Estimated by a model fitted to DFT

crystal; symmetry; system; method; result
monoclinic hafnium(IV) oxide; P21/c; interstitial palladium diffusion, net charge 0; ML-predicted DFT-r2SCAN; migration barrier 2.37 eV
alpha-aluminum(III) oxide; R-3c; substitutional lanthanum on the aluminum site paired with an interstitial copper atom; ML-predicted DFT-HSE06; binding energy (positive if they attract) (La_Al(0) + Cu_i(+1) → La_Al–Cu_i(+1)) 0.31 eV
4H-SiC; P63mc; Sc on Si's site next to Te on C's site; surrogate DFT-HSE06; binding energy (positive if they attract) (Sc_Si(-1) + Te_C(0) → Sc_Si–Te_C(-1)) 0.49 eV